Learned estimates of DFT results for real and hypothetical materials.

- Mg2TaO4 [P1]: ML-r²SCAN0 (remark: without LO-TO splitting) highest-frequency Γ mode without LO–TO splitting 792 cm-1
- InLa5S8 [I-4]: ML-r²SCAN (remark: without LO-TO splitting) highest-frequency Γ mode without LO–TO splitting 266 cm-1
- Al3Te4 [P6222]: ML-r²SCAN (remark: without LO-TO splitting) highest-frequency Γ mode without LO–TO splitting 363 cm-1
- Co2PrGe2 [I4/mmm]: ML-r²SCAN (remark: without LO-TO splitting) highest-frequency Γ mode without LO–TO splitting 266 cm-1
- HgMg2Te3 [Cc]: ML-r²SCAN (remark: without LO-TO splitting) highest-frequency Γ mode without LO–TO splitting 261 cm-1
- Sc2Ir2O7 [Fd-3m]: ML-r²SCAN (remark: without LO-TO splitting) highest-frequency Γ mode without LO–TO splitting 740 cm-1
- GaInLi2Te4 [I-4]: ML-r²SCAN+rVV10 (remark: without LO-TO splitting) highest-frequency Γ mode without LO–TO splitting 326 cm-1
- Cr3Se3S [Cm]: ML-r²SCAN (remark: without LO-TO splitting) highest-frequency Γ mode without LO–TO splitting 320 cm-1